Values estimated by a neural network (not simulated directly)

K₄Ba₂TlGaSe₂O₁₂ [No. 156]
functional: ML-r2SCAN shifted to the HSE06 gap
ordinary-ray index of refraction at a wavelength of 589 nm: 1.81

Ce₂ZrIn₂WO₁₁ [No. 81], at 300 K
functional: ML-r²SCAN
tunnelling contribution as a percentage of thermal conductivity: 18.2

SrCu2SiS4 [P3121]
functional: ML-r²SCAN
largest longitudinal component of the piezoelectric stress tensor in any direction: 0.10 C/m²

GeAsSe3 [R-3]
functional: ML-r2SCAN+SOC
CB spin splitting: 0.0 meV

Na₃YPu₂Se₆ [No. 12]
functional: ML-r2SCAN+rVV10 shifted to the HSE06 gap
birefringence value (Δn) at λ = 589 nm: 0.30

Ti₄C₃S [No. 194]
functional: ML-r²SCAN
Drude plasma energy (maximum over directions): 2.37 eV

Na3Nb2VSe6 [P63/mcm]
functional: ML-r2SCAN+rVV10
total magnetic moment per atom: 0.001 μB per atom

Fe₂Rh₃Sn₃ [No. 47]
functional: ML-r²SCAN
atomisation energy per atom including spin-orbit effects: 4.50 eV/atom